Values estimated by a neural network for known or invented materials:

Task: estimate the ML-hybrid DFT (HSE06) result for Cs3ZnCo2FeO8 (P-4).
Answer: predicted Eg 2.6 eV

Q: What does ML-DFT (r2SCAN) give for the (100) surface of Mg4ZnB (P4/mcc)?
A: The surface energy is 0.9 J/m^2.

Task: estimate the ML-r2SCAN+rVV10 result for C20H15BrO3Te (P21).
Answer: CBM effective mass 6 m_e

Q: What does ML-DFT (r2SCAN) give for the (130) facet of lanthanum manganese nitride (La4MnN2) (Cmcm)?
A: The work function is 2.6 eV.

Q: What does ML-DFT (r2SCAN) give for MgZr2Zn2 intermetallic (P4/mbm)?
A: The predicted Eg is 0.0 eV.

Q: What does ML-DFT (r2SCAN) give for the (100) facet of cesium bismuth molybdenum selenide (CsBiMoSe5) (P1)?
A: The surface energy is 0.1 J/m^2.

Q: What does ML-DFT (r2SCAN) give for a dilute solid solution of germanium in Mo (P63/mmc)?
A: The solution energy E_sol (elemental solute reference) is -0.1 eV.

Q: What does ML-DFT (r2SCAN) give for amorphous Si85Al15 oxynitride with 49% N (remark: a learned potential made the glass)?
A: The dielectric constant κ (static) is 6.7.

Q: What does ML-DFT (r2SCAN) give for Nb2Ta5Co2Ga3 intermetallic (I-4m2)?
A: The formation energy is -0.2 eV atom⁻¹.

Q: What does ML-r2SCAN+rVV10 give for a-Ba–Te–O (27.7 at.% Ba, 14.9 at.% Te and 57.4 at.% O) (remark: a learned potential made the glass)?
A: The tensile modulus is 33 GPa.

Q: What does ML-DFT (r2SCAN) give for paired Yb-on-F and F-on-Yb antisites in scheelite-type LiYbF4 (charge: 0)?
A: The ΔE for site exchange of a nearby atom pair is 6.4 eV.

Q: What does ML-r2SCAN+rVV10 give for AcAgPb intermetallic (P63mc)?
A: The formation energy is -0.6 eV atom⁻¹.

Q: What does an ML model of a dielectric-dependent hybrid+SOC give for the SrSnxTi1−xO3 (x = 0.5)/KxNa1−xNbO3 (x = 0.5) heterojunction, (001) orientation, at the in-plane lattice constant of SrTiO3 (remark: this method failed a lab check)?
A: The VBO (SrSn0.5Ti0.5O3 relative to K0.5Na0.5NbO3) is -0.3 eV.

Q: What does ML-DFT (r2SCAN) give for silver aluminum oxide (AgAl31O48) (R3)?
A: The formation energy is -3.2 eV atom⁻¹.

Q: What does ML-HSE06+SOC give for the Zn0.8125Mg0.1875S0.3125Se0.6875/GaAs1−xPx (x = 0.4375) heterojunction, (110) orientation, at the in-plane lattice constant of Ge (remark: this method failed a lab check)?
A: The VBO (Zn0.8125Mg0.1875S0.3125Se0.6875 relative to GaAs0.5625P0.4375) is -1.1 eV.

Q: What does ML-RPBE give for the (012) facet of PtAu2Ga6 intermetallic (Immm)?
A: The adsorption energy of COOH calculated with the RPBE functional is -0.2 eV.

Q: What does ML-r2SCAN+rVV10 with HSE06 band edges give for hexagonal NbSe2(0001) deposited on orthorhombic Ca2Si(100) (remark: this method failed a lab check)?
A: The electron injection barrier is 0.7 eV.

Task: estimate the ML-r2SCAN with HSE06's shift result for amorphous Hf45Si41P14 oxide (remark: a learned potential made the glass; this method failed a lab check).
Answer: predicted Tauc optical gap 6.1 eV

Q: What does ML-r2SCAN+rVV10 with HSE06 band edges give for Fm-3m Ag(100) on R-3m LaCuO2(01-12), fit 2 (remark: this method failed a lab check)?
A: The electron injection barrier is 1.6 eV.

Q: What does ML-hybrid DFT (HSE06) give for magnesium titanium manganese oxide (Mg5Ti2Mn9O17) (P-1)?
A: The predicted Eg is 1.8 eV.

Q: What does an ML model of a dielectric-dependent hybrid+SOC give for the KTaO3/SrHfO3 heterojunction, (001) orientation, at the in-plane lattice constant of PbZrO3 (remark: this method failed a lab check)?
A: The CBO (SrHfO3 relative to KTaO3) is 2.4 eV.

Task: estimate the ML model of the study of a defect (r2SCAN, against HSE06's band edges) result for a H(i) center in indium sulfide (InS) (I4/mmm) (remark: further charges may be stable).
Answer: E_form (mid-gap Fermi level, growth conditions favoring the defect) 1.3 eV

Task: estimate the ML-r2SCAN+rVV10 result for a-Ti–Nb–La–O (24.3 at.% Ti, 5.6 at.% Nb, 3 at.% La and 67.1 at.% O) (remark: a learned potential made the glass).
Answer: tensile modulus 110 GPa

Task: estimate the ML-DFT (r2SCAN) result for strontium vanadium oxide (Sr3VO5) (P4212).
Answer: G 46 GPa

Task: estimate the ML-DFT-PBEsol result for TaNb4V2Se8 (I4/m).
Answer: G 61 GPa

Task: estimate the ML-r2SCAN+rVV10 with HSE06 band edges result for a cubic ZnTe(110)/hexagonal CdS(11-20) stack.
Answer: VBO (ZnTe relative to CdS) 1.3 eV

Q: What does ML-DFT (r2SCAN) give for a-Si–B–Zr–O (19.5 at.% Si, 9.1 at.% B, 6.3 at.% Zr and 65.2 at.% O) (remark: a learned potential made the glass)?
A: The dielectric constant κ (static) is 5.4.

Task: estimate the ML-DFT (r2SCAN) result for NiSiAsP2 (Cm).
Answer: bulk modulus B 114 GPa

Q: What does ML-DFT (r2SCAN) give for the (110) facet of barium arsenide (Ba2As) (I4/mmm)?
A: The surface energy is 0.4 J/m^2.

Task: estimate the ML-DFT (r2SCAN) result for a dilute solid solution of gallium in face-centered cubic Au.
Answer: solution energy E_sol (elemental solute reference) -0.2 eV

Q: What does ML-r2SCAN+rVV10 with HSE06 band edges give for Pm-3m ScPd3(100) on I-42d AgInTe2(001) (remark: this method failed a lab check)?
A: The electron injection barrier is 0.4 eV.

Q: What does ML-r2SCAN+rVV10 give for Ba3Se4I2 (C2/c)?
A: The effective mass of a hole (m*h) is 1.9 m_e.